yttrium niobate (YNbO4) in #15, oxygen-site vacancy (VO) / ML-DD-RSH-CAM (remark: further charges may be stable) / transition level above valence band (+1/0): 4.62 eV
Sc4MgPbK6S12(131) in #10 / ML-r²SCAN / ionization energy: 4.83 eV
strontium orthogermanate (Sr2GeO4) in #14 / ML-r²SCAN / electronic permittivity: 3.22
β-Al0.75Ga1.25O3/β-Al0.75In0.5Ga0.75O3 on β-Ga2O3(001) / an ML model of a dielectric-dependent hybrid + spin-orbit coupling (remark: this method failed a lab check) / electron barrier from the first layer into the second: -0.57 eV
KHoS2(0001) grown on IrF3(10-11) / ML-r2SCAN+rVV10 with HSE06 band edges (remark: 4f levels left out) / valence offset (film less substrate): 0.36 eV
P21/c La2Si2O7(001) on R-3 SbI3(10-11) / ML-r2SCAN+rVV10 (remark: this method failed a lab check) / work of separation: 0.60 J/m²
NbC(100)/ZrNCl monolayer junction / ML-r2SCAN+rVV10 with HSE06 band edges (remark: this method failed a lab check) / electron barrier: 0.06 eV
MnBaSF4(010) in #57, from the bulk band edges / ML-r2SCAN+U / ionization energy: 5.35 eV
Ag3TeS in #147 / ML-r2SCAN+rVV10 / bulk modulus: 51.8 GPa
Cu2Ga2SeS3 in C2, C on Ga's site, in the growth that favours it most / ML-r2SCAN with HSE06 band edges (remark: further charges may be stable) / formation energy with Fermi level in mid gap: 2.78 eV
Ti3C2H in P63/mmc / ML-GGA-PBEsol / estimated band gap: 0.00 eV
hafnium (Hf) in #194, dilute Ta solute / ML-r²SCAN / heat of solution from its element: 0.67 eV
TaDyB4(110) in #55 / ML-r²SCAN / surface energy: 2.69 J/m2
SrHf0.5Sn0.5O3/SrSnO3 on La0.5Bi0.5AlO3(001) / an ML model of a dielectric-dependent hybrid + spin-orbit coupling (remark: this method failed a lab check) / electron barrier from the first layer into the second: -2.24 eV
Te(10-10) covered by Cu2ZnGeTe4(001) / ML-r2SCAN+rVV10 (remark: this method failed a lab check) / work of separation: 0.50 J/m²
BP(110) grown on SrO(100), coincidence cell 2 / ML-r2SCAN+rVV10 with HSE06 band edges / valence offset (film less substrate): -0.32 eV
Fm-3m Cu(111) on P4/nmm AgLaOS(001) / ML-r2SCAN+rVV10 with HSE06 band edges (remark: this method failed a lab check) / electron barrier: 1.56 eV
Ru(0001) on TiN(001) (rock salt structure) / ML-r2SCAN+rVV10 (remark: this method failed a lab check) / work of separation: 2.90 J/m²
B33Ni19Ta48 amorphous alloy / ML-r²SCAN (remark: a learned potential made the glass) / formation energy: -0.30 eV/atom
potassium nickel phosphate (KNiPO4) in #33 / ML-r²SCAN / static dielectric constant: 6.43
In0.5625Al0.4375As/In0.9375Al0.0625As on In0.3125Ga0.6875Sb(001) / ML-HSE06 + spin-orbit coupling (remark: this method failed a lab check) / hole barrier from the first layer into the second: -0.05 eV
Sr3AlSiHO6 in P212121 / ML-r2SCANh / static dielectric constant: 11.2
amorphous Fe72Al28 oxynitride with 50% N / ML-r2SCAN with HSE06's shift (remark: a learned potential made the glass; this method failed a lab check) / estimated Tauc gap: 3.11 eV
β-(Al0.25Ga0.75)2O3/β-(Al0.75In0.25)2O3 heterojunction on a (001) β-Al0.75Ga1.25O3 substrate / an ML model of a dielectric-dependent hybrid + spin-orbit coupling (remark: this method failed a lab check) / hole barrier from the first layer into the second: 0.20 eV
Mn2MoP in #63 / ML-r²SCAN / estimated band gap: 0.00 eV
C11H10CrO3 in #11 / ML-r2SCAN+rVV10 / hole mass: 22.0 m_e
bismuth antimonate (BiSbO4) in #65, (010) slab / ML-r²SCAN / ionization energy: 6.17 eV
amorphous Al44Zr25Sc15Si16 oxynitride with 46% N / ML-r2SCAN+rVV10 (remark: a learned potential made the glass) / density: 3.90 g/cm³
PaNaN2 in #166, 300 K / ML-r²SCAN / isotopically pure lattice thermal conductivity: 8.9 W/(m K)
a-As27Sb48Te25 / an ML model of a learned potential / density: 5.88 g/cm³
CoMnLaGe2 in #129 / ML-r2SCAN+rVV10 / bulk modulus: 96 GPa
ordered Mg0.5Hg0.5Se0.375S0.625(001) in #115 / ML-r²SCAN / ionization energy: 6.00 eV